Estimated by a model fitted to DFT

Cmce CoGe2(111) on R-3m KYS2(0001) was studied in ML-r2SCAN+rVV10 (remark: this method failed a lab check: work of separation), where its work of interfacial separation equals 0.31 J/m2.
Within ML-r2SCAN+rVV10, I4/mmm Mn<sub>2</sub>Au (110) with an I4/mmm Pt<sub>2</sub>Si (112) overlayer is found to have a work of interfacial separation of 2.9 J/m2.
Pm-3m Ni3Si(100) on Pm-3m TbZn(110) was studied in ML-r2SCAN+rVV10, where its work of interfacial separation equals 3.82 J/m2.
CoAl (110) bonded to CrB-structured TaB (111) was studied in ML-r2SCAN+rVV10 (remark: this method has passed no lab check, and failed one on pairs that react), where its work of separation (WoS) equals 4.17 J/m2.
Cmcm Gd3NbO7(100) on Pnma YCrO3(100) was studied in ML-r2SCAN+rVV10, where its work of interfacial separation equals 2.22 J/m2.
I-42d CuGaSe<sub>2</sub> (110) with a C2/m Ti<sub>8</sub>Se<sub>3</sub> (001) overlayer was studied in ML-r2SCAN+rVV10 (remark: this method failed a lab check: work of separation), where its work of interfacial separation equals 2.01 J/m2.
Within ML-r2SCAN+rVV10, Pbcm PbO (100) with a P6<sub>3</sub>/mmc Ru (0001) overlayer (remark: this method failed a lab check: work of separation) is found to have a work of interfacial separation of 1.25 J/m2.
Fm-3m SrF<sub>2</sub> (110) with a Pm-3n V<sub>3</sub>Si (110) overlayer was studied in ML-r2SCAN+rVV10 (remark: this method failed a lab check: work of separation), where its work of interfacial separation equals 1 J/m2.